# Learned estimates of DFT results for real and hypothetical materials (not simulated directly)

With an ML model of a dielectric-dependent hybrid+SOC, we obtain for the β-Al0.25In0.5Ga1.25O3–β-Al1.5In0.25Ga0.25O3 heterointerface, strained to β-Ga2O3 (010) (remark: this method failed a lab check) a barrier height for electrons going from β-Al0.25In0.5Ga1.25O3 to β-Al1.5In0.25Ga0.25O3 of 1.29 eV.

With an ML model of a dielectric-dependent hybrid+SOC, we obtain for the β-Al1.5In0.5O3–β-Al0.5Ga1.5O3 heterointerface, strained to β-Al0.5In0.25Ga1.25O3 (010) (remark: this method failed a lab check) a barrier height for electrons going from β-Al1.5In0.5O3 to β-Al0.5Ga1.5O3 of -0.35 eV.

With an ML model of a dielectric-dependent hybrid+SOC, we obtain for KTa0.5Sb0.5O3/Ba0.5Sr0.5HfO3 on LaAl0.5In0.5O3(001) (remark: this method failed a lab check) a barrier height for electrons going from KTa0.5Sb0.5O3 to Ba0.5Sr0.5HfO3 of 1.15 eV.

With an ML model of a dielectric-dependent hybrid+SOC, we obtain for the β-Al1.5In0.5O3–β-Al0.5In0.5GaO3 heterointerface, strained to β-Ga2O3 (010) (remark: this method failed a lab check) a barrier height for electrons going from β-Al1.5In0.5O3 to β-Al0.5In0.5GaO3 of -0.93 eV.

Calculations on BaZrO3/La0.5Bi0.5InO3 on PrScO3(001) with an ML model of a dielectric-dependent hybrid+SOC (remark: this method failed a lab check) yield a barrier height for electrons going from BaZrO3 to La0.5Bi0.5InO3 of -0.13 eV.

With an ML model of a dielectric-dependent hybrid+SOC, we obtain for the KTaO3–BaSn0.5Ti0.5O3 heterointerface, strained to BaSnO3 (001) (remark: this method failed a lab check) a barrier height for electrons going from KTaO3 to BaSn0.5Ti0.5O3 of 0.86 eV.

With an ML model of a dielectric-dependent hybrid+SOC, we obtain for β-Al1.25In0.5Ga0.25O3/β-Ga2O3 on β-Al1.25In0.5Ga0.25O3(010) (remark: this method failed a lab check) a barrier height for electrons going from β-Al1.25In0.5Ga0.25O3 to β-Ga2O3 of -0.41 eV.

Calculations on the AgTaO3–CaTiO3 heterointerface, strained to SrTiO3 (001) with an ML model of a dielectric-dependent hybrid+SOC (remark: this method failed a lab check) yield a barrier height for electrons going from AgTaO3 to CaTiO3 of 0.01 eV.

With an ML model of a dielectric-dependent hybrid+SOC, we obtain for the LaAlO3–BaZr0.5Ti0.5O3 heterointerface, strained to CaTiO3 (001) (remark: this method failed a lab check) a barrier height for electrons going from LaAlO3 to BaZr0.5Ti0.5O3 of -1.55 eV.

With an ML model of a dielectric-dependent hybrid+SOC, we obtain for the β-Al1.25In0.25Ga0.5O3–β-Al0.75In0.5Ga0.75O3 heterointerface, strained to β-Ga2O3 (001) (remark: this method failed a lab check) a barrier height for electrons going from β-Al1.25In0.25Ga0.5O3 to β-Al0.75In0.5Ga0.75O3 of -0.60 eV.

With an ML model of a dielectric-dependent hybrid+SOC, we obtain for PbTiO3/Ba0.5Pb0.5TiO3 on SrTiO3(001) (remark: this method failed a lab check) a barrier height for electrons going from PbTiO3 to Ba0.5Pb0.5TiO3 of -0.08 eV.

Calculations on the β-Al1.25In0.25Ga0.5O3–β-Al1.5In0.5O3 heterointerface, strained to β-Al1.25Ga0.75O3 (001) with an ML model of a dielectric-dependent hybrid+SOC (remark: this method failed a lab check) yield a barrier height for electrons going from β-Al1.25In0.25Ga0.5O3 to β-Al1.5In0.5O3 of 0.10 eV.

Calculations on PbTiO3/LaScO3 on LaScO3(001) with an ML model of a dielectric-dependent hybrid+SOC (remark: this method failed a lab check) yield a barrier height for electrons going from PbTiO3 to LaScO3 of 2.78 eV.

Calculations on La0.5Bi0.5InO3/PbHfO3 on CaSnO3(001) with an ML model of a dielectric-dependent hybrid+SOC (remark: this method failed a lab check) yield a barrier height for electrons going from La0.5Bi0.5InO3 to PbHfO3 of -0.80 eV.

Calculations on the LaAl0.25In0.75O3–LaScO3 heterointerface, strained to BaTiO3 (001) with an ML model of a dielectric-dependent hybrid+SOC (remark: this method failed a lab check) yield a barrier height for electrons going from LaAl0.25In0.75O3 to LaScO3 of 0.66 eV.

With an ML model of a dielectric-dependent hybrid+SOC, we obtain for the LaAl0.25Sc0.75O3–SrSnO3 heterointerface, strained to SrTiO3 (001) (remark: this method failed a lab check) a barrier height for electrons going from LaAl0.25Sc0.75O3 to SrSnO3 of -2.45 eV.